Estimates, from a fitted model

For each compound: ML-estimated formation enthalpy [eV/atom]; ML-estimated thermal conductivity [W/m·K]
Si7W6: -0.27 34.3
Na2Ge2O5: -2.05 3.76
Ce3In5: -0.61 4.60
Sr2CrO5: -2.67 2.21
EuH12I3O6 (P2/c): -1.14 1.61
Ga3Nd5: -0.56 2.48
Br2Cl3SnYb: -1.73 0.70
Pt3Ta5: -0.49 8.6
BaP4Cl10O6: -1.83 1.06
Cs5Sm3Mn2F18: -3.60 1.09
NiFePr3O7: -2.89 2.55
Cd2Pd: -0.35 84
PbAu (Pm-3m): -0.11 45.6
ReO3F: -1.67 2.24
Hf2Ga2O7: -3.07 3.30
Eu2As3I13: -0.72 0.497
YOAl4: -1.03 28.1
GaPrBr6: -1.65 0.55
K3CaB5F20: -3.30 1.66
MoCuH6O7: -1.23 1.98
Te10O29: -1.01 31.2
CaHBrO (P63mc): -2.22 3.06
V2BiO2: -1.65 4.75
Rb2V8S3O32: -2.11 1.87
Rb0.03Cs0.97O1.87: -1.01 0.94
CsAuCl4: -1.09 0.69
Au8Pt2Y7: -0.92 12.3
InLa4LiS8: -2.08 1.03
CsN2: -0.20 2.10
Sn2Eu2S7: -1.26 1.25
CrAs2 (P4/nmm): -0.21 6.9
HfAl1.67Zn1.33: -0.46 44.4